ML-DFT-r2SCAN gives the Ca–Ge antisite pair in Ca3Ge2F14 in P21, #4 (charge: 0) a formation energy of a close antisite pair of 3.29 eV. ML-DFT-r2SCAN predicts that the Th–Co antisite pair in ThCo2C2 in I4/mmm, #139 (charge: 0) has a formation energy of a close antisite pair of 6.13 eV. ML-DFT-r2SCAN predicts that Pd and Sc on each other's sites in Sc2Pd9Zn in P4/mmm (charge: 0) has a formation energy of a close antisite pair of 0.87 eV. ML-DFT-r2SCAN gives the Pt–Sn antisite pair in YPtSn3 in Cmmm, #65 (charge: 0) a formation energy of a close antisite pair of 1.36 eV. ML-DFT-r2SCAN predicts that the Zn–Pd antisite pair in ZnPd2 in Pnma, #62 (charge: 0) has a formation energy of a close antisite pair of 0.86 eV. ML-DFT-r2SCAN predicts that Ge and Ga on each other's sites in Cu2GaGe in P21/m (charge: 0) has a formation energy of a close antisite pair of 0.12 eV. ML-DFT-r2SCAN gives Sc and Ag on each other's sites in Sc4Pt2Ag3 in P-3m1 (charge: 0) a formation energy of a close antisite pair of 0.98 eV. ML-DFT-r2SCAN predicts that the As–Ni antisite pair in CaNi2As2 in I4/mmm, #139 (charge: 0) has a formation energy of a close antisite pair of 2.41 eV. ML-r2SCAN+rVV10 predicts that Y and Te on each other's sites in Y2MnTe4 in Fd-3m (charge: 0) has a formation energy of a close antisite pair of 6.87 eV. ML-DFT-r2SCAN gives Co and Ti on each other's sites in Ti5Co9Sn2Pd8 in P-4m2 (charge: 0) a formation energy of a close antisite pair of 0.21 eV. ML-DFT-r2SCAN gives Ti and Zr on each other's sites in Zr3TiN4 in Pm-3m (charge: 0) a formation energy of a close antisite pair of -0.25 eV. ML-DFT-r2SCAN gives the Cu–Hg antisite pair in kesterite-type Cu2HgSnS4 (charge: 0) a formation energy of a close antisite pair of 0.24 eV. ML-DFT-r2SCAN gives Co and Sc on each other's sites in ScMn2CoB in Cmc21 (charge: 0) a formation energy of a close antisite pair of 2.25 eV. ML-r2SCAN+rVV10 gives Na and Fe on each other's sites in NaFeSe2 in P3m1 (charge: 0) a formation energy of a close antisite pair of 1.31 eV. ML-DFT-r2SCAN predicts that the Te–Rb antisite pair in Rb2Te2 in P-62m, #189 (charge: 0) has a formation energy of a close antisite pair of 3.08 eV. ML-DFT-r2SCAN gives the Ti–Hf antisite pair in Hf5Ti7O24 in Pc, #7 (charge: 0) a formation energy of a close antisite pair of -0.05 eV. ML-DFT-r2SCAN gives In and Ir on each other's sites in HfInIr2 in P4/nmm (charge: 0) a formation energy of a close antisite pair of 2.31 eV. ML-r2SCAN+U predicts that the Mn–Ge antisite pair in LiMn3NiGe3O11 in P-1, #2 (charge: 0) has a formation energy of a close antisite pair of 1.46 eV. ML-DFT-r2SCAN predicts that Ba and Zn on each other's sites in BaZnGeO4 in Pnma (charge: 0) has a formation energy of a close antisite pair of 3.00 eV. ML-r2SCAN+rVV10 gives the O–N antisite pair in OH7CuN9 in C2/c, #15 (charge: 0) a formation energy of a close antisite pair of 0.48 eV. ML-r2SCAN+rVV10 predicts that the Zr–Al antisite pair in Zr8Al8Pt7Au in Pm, #6 (charge: 0) has a formation energy of a close antisite pair of 1.54 eV. ML-DFT-r2SCAN gives the Zr–Bi antisite pair in Bi2ZrO5 in Pnma, #62 (charge: 0) a formation energy of a close antisite pair of 1.30 eV. ML-DFT-r2SCAN gives the Bi–Ta antisite pair in TaBi2 in Immm, #71 (charge: 0) a formation energy of a close antisite pair of 3.21 eV. ML-r2SCAN+rVV10 predicts that Hg and Mg on each other's sites in MgHg2ZnTe4 in I-42m (charge: 0) has a formation energy of a close antisite pair of -0.04 eV. ML-DFT-r2SCAN predicts that the Os–B antisite pair in CsSrCd13B2Os2 in Imm2, #44 (charge: 0) has a formation energy of a close antisite pair of 1.69 eV. ML-DFT-r2SCAN predicts that the Sn–Zn antisite pair in ZrZnSn in P63/mmc, #194 (charge: 0) has a formation energy of a close antisite pair of 1.01 eV. ML-DFT-r2SCAN gives the Te–Sr antisite pair in Sr2Zn2O2TeS in P3m1, #156 (charge: 0) a formation energy of a close antisite pair of 5.73 eV. ML-r2SCAN+rVV10 predicts that the P–Te antisite pair in P2Te3 in C2/m, #12 (charge: 0) has a formation energy of a close antisite pair of 0.71 eV. ML-r2SCAN+rVV10 gives the Mg–Zn antisite pair in MgZnTe2 in Cmc21, #36 (charge: 0) a formation energy of a close antisite pair of -0.03 eV. ML-r2SCAN+rVV10 predicts that Ge and Se on each other's sites in V4GeTe4Se4 in Cmce (charge: 0) has a formation energy of a close antisite pair of 2.02 eV. ML-DFT-r2SCAN predicts that the H–C antisite pair in C20H19N in P-1, #2 (charge: 0) has a formation energy of a close antisite pair of 0.66 eV. ML-DFT-r2SCAN predicts that the Ga–La antisite pair in CaLaGaHfO6 in Pc, #7 (charge: 0) has a formation energy of a close antisite pair of 3.49 eV.